Machine-learning estimates, not calculations

According to ML-HSE06, Al<sub>Hf</sub>–Fe<sub>Hf</sub> in hafnium oxide (space group #29) has a complex binding energy for neutral pair from neutral constituents (> 0 is attractive) of 0.58 eV.

According to estimated HSE06, a vacancy of O next to interstitial Mn in wurtzite ZnO (space group P63mc) has a complex binding energy for V<sub>O</sub><sup>0</sup> + Mn<sub>i</sub><sup>0</sup> -> (V<sub>O</sub>–Mn<sub>i</sub>)<sup>0</sup> (> 0 is attractive) of 0.62 eV.

According to ML-HSE06, Cl<sub>O</sub>–Fe<sub>Al</sub> in α-alumina (space group #167) has a complex binding energy for Cl<sub>O</sub><sup>+</sup> + Fe<sub>Al</sub><sup>2-</sup> -> (Cl<sub>O</sub>–Fe<sub>Al</sub>)<sup>-</sup> (> 0 is attractive) of 1.75 eV.

According to ML-r2SCAN, Te hopping between interstitial positions in β-silicon nitride (neutral) has a migration barrier of 0.2 eV.

At the estimated HSE06 level, P<sub>C</sub>–Na<sub>i</sub> in 4H-silicon carbide shows a complex binding energy for P<sub>C</sub><sup>+</sup> + Na<sub>i</sub><sup>+</sup> + 2 e⁻ -> (P<sub>C</sub>–Na<sub>i</sub>)<sup>0</sup> (> 0 is attractive) of 0.05 eV.

At the estimated HSE06 level, Hf on Ga's site next to interstitial Cu in β-Ga2O3 (space group C2/m) shows a complex binding energy for E<sub>F</sub> at the CBM (> 0 is attractive) of 0.86 eV.

At the ML-HSE06 level, C<sub>O</sub>–O<sub>i</sub> in cubic yttrium oxide (space group #206) (remark: shallow levels aren't counted) shows a (−/2−) thermodynamic transition level above the valence band edge of 4.23 eV.

At the ML-estimated HSE06 level, Al<sub>Zr</sub>–V<sub>Zr</sub> in m-zirconia shows a complex binding energy for E<sub>F</sub> at the CBM (> 0 is attractive) of 0.08 eV.

At the ML-HSE06 level, Hf<sub>W</sub>–Zr<sub>W</sub> in 2H-tungsten disulfide (space group #194) shows a complex binding energy for Hf<sub>W</sub><sup>0</sup> + Zr<sub>W</sub><sup>-</sup> -> (Hf<sub>W</sub>–Zr<sub>W</sub>)<sup>-</sup> (> 0 is attractive) of 0.3 eV.

At the ML-HSE06 level, As hopping between interstitial positions in tetragonal strontium titanate (+5 charge state) shows a migration barrier of 1.88 eV.

At the ML-HSE06 level, F migration by the vacancy mechanism in GaAs (space group F-43m) (zinc-blende, on As's site, paired with a vacancy of As, charge -1) shows a migration barrier of 2.7 eV.

According to estimated HSE06, Se hopping between interstitial positions in indium phosphide (+2 charge state) has a migration barrier of 1.29 eV.

At the ML-predicted r2SCAN level, Mo hopping between interstitial positions in zinc selenide (+1 charge state) shows a migration barrier of 0.86 eV.

According to ML-estimated HSE06, Hf<sub>B</sub>–O<sub>N</sub> in cubic boron nitride (remark: shallow levels aren't counted) has a (0/2−) thermodynamic transition level above the valence band edge of 5.23 eV.

According to ML-HSE06, Sr<sub>Si</sub>–Be<sub>i</sub> in hafnon (hafnium silicate) has a complex binding energy for E<sub>F</sub> at the VBM (> 0 is attractive) of -0.77 eV.

According to ML-estimated HSE06, Nb<sub>Mg</sub>–Ni<sub>i</sub> in magnesium oxide has a complex binding energy for neutral pair from neutral constituents (> 0 is attractive) of 0.69 eV.

At the ML-estimated HSE06 level, Zn on Al's site next to interstitial N in wurtzite AlN (space group P63mc) (remark: shallow levels aren't counted) shows a (2+/+) thermodynamic transition level above the valence band edge of 0.92 eV.

At the surrogate HSE06 level, La<sub>Mo</sub>–F<sub>i</sub> in 2H-molybdenum disulfide shows a complex binding energy for La<sub>Mo</sub><sup>+</sup> + F<sub>i</sub><sup>-</sup> -> (La<sub>Mo</sub>–F<sub>i</sub>)<sup>0</sup> (> 0 is attractive) of 1.14 eV.

At the ML-predicted HSE06 level, Be<sub>Si</sub>–P<sub>O</sub> in quartz (silica) (space group #154) (remark: shallow levels aren't counted) shows a (2+/+) thermodynamic transition level below the conduction band edge of 6.26 eV.

According to estimated r2SCAN, Mo hopping between interstitial positions in germanium (+2 charge state) has a migration barrier of 0.98 eV.

According to ML-estimated HSE06, Nb<sub>Zn</sub>–Sc<sub>In</sub> in IGZO (space group #10) (ordered alloy structure) (remark: shallow levels aren't counted) has a (2+/+) thermodynamic transition level above the valence band edge of 2.61 eV.

At the ML-estimated HSE06 level, F<sub>O</sub>–Mn<sub>Hf</sub> in ordered Hf<sub>0.5</sub>Zr<sub>0.5</sub>O<sub>2</sub> (space group #7) (ordered alloy structure) shows a complex binding energy for F<sub>O</sub><sup>+</sup> + Mn<sub>Hf</sub><sup>+</sup> -> (F<sub>O</sub>–Mn<sub>Hf</sub>)<sup>2+</sup> (> 0 is attractive) of -0.05 eV.

At the surrogate HSE06 level, Br on As's site next to C on As's site in B3 AlAs (remark: shallow levels aren't counted) shows a (0/−) thermodynamic transition level above the valence band edge of 1.74 eV.

At the ML-r2SCAN level, the Ca–vacancy pair moving on the Ge sublattice in rutile germanium dioxide (-6 charge state) shows a migration barrier of 2.48 eV.

At the ML-estimated HSE06 level, F on N's site next to interstitial Ga in wurtzite GaN (space group P63mc) (remark: shallow levels aren't counted) shows a (3+/+) thermodynamic transition level above the valence band edge of 1.95 eV.

According to estimated HSE06, Re<sub>In</sub>–N<sub>i</sub> in bixbyite indium oxide (space group #206) has a complex binding energy for neutral pair from neutral constituents (> 0 is attractive) of 1.9 eV.

According to estimated HSE06, C<sub>W</sub>–Sn<sub>W</sub> in 2H-tungsten diselenide (space group #194) (remark: shallow levels aren't counted) has a (0/−) thermodynamic transition level above the valence band edge of 0.23 eV.

At the estimated HSE06 level, Al on Si's site next to interstitial Cl in diamond cubic Si (space group Fd-3m) shows a complex binding energy for Al<sub>Si</sub><sup>-</sup> + Cl<sub>i</sub><sup>+</sup> -> (Al<sub>Si</sub>–Cl<sub>i</sub>)<sup>0</sup> (> 0 is attractive) of 1 eV.

At the estimated HSE06 level, C<sub>O</sub>–Y<sub>Si</sub> in sinoite (disilicon dinitride oxide) (remark: shallow levels aren't counted) shows a (+/0) thermodynamic transition level above the valence band edge of 1.34 eV.

According to ML-predicted HSE06, As on O's site next to Sr on La's site in hexagonal La2O3 (space group P-3m1) (remark: shallow levels aren't counted) has a (6+/4+) thermodynamic transition level above the valence band edge of 1.16 eV.